Estimated by a model fitted to DFT

Compound  Space group  Case  Method  Remark  Result
monoclinic ordered Hf<sub>0.5</sub>Zr<sub>0.5</sub>O<sub>2</sub>  Pc  Ti<sub>Hf</sub>–C<sub>Hf</sub> pair, ordered alloy  surrogate hybrid DFT (HSE06)  shallow levels aren't counted  transition level ε(3+/2+) measured from the VBM 0.58 eV
monoclinic ZrO2  P21/c  interstitial F next to interstitial vanadium (V, which isn't a vacancy)  ML-hybrid DFT (HSE06)  -  binding energy E<sub>b</sub> (positive means attraction) for (F<sub>i</sub>-vanadium<sub>i</sub>)<sup>2-</sup> from F<sub>i</sub><sup>-</sup> + vanadium<sub>i</sub><sup>-</sup> 0.15 eV
cubic C  Fd-3m  interstitial O diffusion, diamond-cubic, neutral  estimated hybrid DFT (HSE06)  -  migration barrier 3.69 eV
monoclinic HfO2  P21/c  interstitial Cr next to interstitial K  surrogate hybrid DFT (HSE06)  -  binding energy E<sub>b</sub> (positive means attraction) for (Cr<sub>i</sub>-K<sub>i</sub>)<sup>3+</sup> from Cr<sub>i</sub><sup>2+</sup> + K<sub>i</sub><sup>+</sup> -0.22 eV